crystal  functional  remark  result
amorphous Si43La40Zr17 oxide  ML-r2SCAN  a learned potential made the glass  form. energy -3.4 eV per atom
body-centered tetragonal indium (001) deposited on cubic magnesium stannide (111)  ML-r²SCAN+rVV10 with HSE06 band edges  this method failed a lab check  barrier height ΦBn 0.1 eV